Estimates for ideal, clean interfaces

Task: estimate the estimated r2SCAN+rVV10 result for InTaO4(010) grown on CaF2(111).
Answer: work of separation W_sep 0.6 J/m^2

Q: What does estimated r2SCAN+rVV10 give for LuS(100) grown on Ti3AlC2(0001)?
A: The work of separation W_sep is 2.4 J/m^2.

Q: What does estimated r2SCAN+rVV10 give for Fd-3m HfMo2(111) on Fd-3m TiW(100) [bcc (100)]?
A: The work of separation W_sep is 4.9 J/m^2.

Task: estimate the estimated r2SCAN+rVV10 result for Pa-3 CuS2(100) on Fm-3m SnTe(100) (remark: this method failed a lab check: work of separation).
Answer: work of separation W_sep 0.4 J/m^2

Q: What does estimated r2SCAN+rVV10 give for Li(110) in contact with Y-terminated YB2(11−21) (remark: this method has passed no lab check, and failed one on pairs that react)?
A: The work of separation W_sep is 1.4 J/m^2.

Task: estimate the estimated r2SCAN+rVV10 result for LaCuO3(10-14) grown on SiGe(110) (remark: this method failed a lab check: work of separation).
Answer: work of separation W_sep 3.7 J/m^2

Q: What does estimated r2SCAN+rVV10 give for P-6m2 WC(10-11) on Fm-3m SrS(100) (remark: this method failed a lab check: work of separation)?
A: The work of separation W_sep is 1 J/m^2.

Q: What does estimated r2SCAN+rVV10 give for HoTl(111) grown on In(101)?
A: The work of separation W_sep is 1.8 J/m^2.

Task: estimate the estimated r2SCAN+rVV10 result for P63/mmc MnSb(10-11) on P6/mmm LaCu2(10-11).
Answer: work of separation W_sep 2.2 J/m^2

Task: estimate the estimated r2SCAN+rVV10 result for R32 Ni3S2(21-31) on P4mm PbTiO3(210) (remark: this method failed a lab check: work of separation).
Answer: work of separation W_sep 0.9 J/m^2

Q: What does estimated r2SCAN+rVV10 give for Ag(110) grown on LaGaO3(100) (remark: this method failed a lab check: work of separation)?
A: The work of separation W_sep is 0.9 J/m^2.

Q: What does estimated r2SCAN+rVV10 give for Pb(111) on Sr-ended SrZrO3(010) (orthorhombic perovskite structure) (remark: this method failed a lab check: a work of adhesion's change between two substrates)?
A: The work of separation W_sep is 0.6 J/m^2.

Q: What does estimated r2SCAN+rVV10 give for CdBr2(0001) [4H polytype] grown on ZnSe(110)?
A: The work of separation W_sep is 0.2 J/m^2.

Q: What does estimated r2SCAN+rVV10 give for bcc W(110) grown on BiF3(100) (remark: this method failed a lab check: work of separation)?
A: The work of separation W_sep is 1.5 J/m^2.

Task: estimate the estimated r2SCAN+rVV10 result for ZrGe(001) grown on PbBr2(001) (remark: this method failed a lab check: work of separation).
Answer: work of separation W_sep 0.7 J/m^2

Task: estimate the estimated r2SCAN+rVV10 result for R-3m LaSb5O12(10-14) on R-3c InBO3(10-14).
Answer: work of separation W_sep 0.5 J/m^2

Q: What does estimated r2SCAN+rVV10 give for Pd4Se(001) grown on PdGa(100)?
A: The work of separation W_sep is 3.3 J/m^2.

Task: estimate the estimated r2SCAN+rVV10 result for RuSe2(100) grown on BaHCl(001).
Answer: work of separation W_sep 0.7 J/m^2

Task: estimate the estimated r2SCAN+rVV10 result for P63/mmc Ta2GaC(0001) on P-31m Ta2N(11-2-1).
Answer: work of separation W_sep 5.2 J/m^2

Task: estimate the estimated r2SCAN+rVV10 result for NiB(010) grown on BaSb2O6(11-20) (remark: this method failed a lab check: work of separation).
Answer: work of separation W_sep 1.1 J/m^2

Task: estimate the estimated r2SCAN+rVV10 result for ZrS(001) grown on Pm(0001).
Answer: work of separation W_sep 1.7 J/m^2

Task: estimate the estimated r2SCAN+rVV10 result for SnSe(010) [Cmcm] grown on WS2(0001).
Answer: work of separation W_sep 0.4 J/m^2

Task: estimate the estimated r2SCAN+rVV10 result for Cu3Al(001) grown on Co2AlSi2(0001).
Answer: work of separation W_sep 2.6 J/m^2

Q: What does estimated r2SCAN+rVV10 give for Nb(110) grown on SiO2(101) [P4_12_12] (remark: this method failed a lab check: work of separation)?
A: The work of separation W_sep is 2.7 J/m^2.